Estimates, from a fitted model

# ML-estimated formation enthalpy [eV/atom]; ML-estimated thermal conductivity [W/(m K)]; ML-estimated rigidity modulus [GPa]
HfH2O2 | -2.15 4.52 59
Ca3SnF8 | -3.71 1.86 33
Na3WIO3 | -1.91 1.93 16
GdAs5 | -0.55 2.04 32
LaPd2ClO3 | -1.84 2.90 39
Cu8GeTe6 | -0.14 1.12 22
Cr2CH4O10 | -1.31 1.98 11
Rb2NaPrCl6 | -2.43 0.77 10
Cs3WN3 | -0.53 1.21 12
KBa2ErICl7 | -2.61 0.61 11
AlS | -1.22 11.6 21
InCo3 | 0.02 19.3 46
MnAg2SiS4 | -0.66 0.58 17
CuBr5Au | -0.30 0.60 6.3
MgAl2Ni | -0.38 55 51
BaLa6OsF12 | -3.55 1.37 26
Lu3Al11 | -0.36 44.5 49
Al2Cs | -0.06 9.9 15
MnCu | -0.02 50.0 49
Zr2SiC | -0.94 29.0 100
Co2PtNi | -0.10 98 80
CeNb2 | -0.02 11.5 21
Y3Sc5Ni18Ge21 | -0.61 16.7 52
Cs4SnIrI6Cl6 | -1.29 0.343 5.8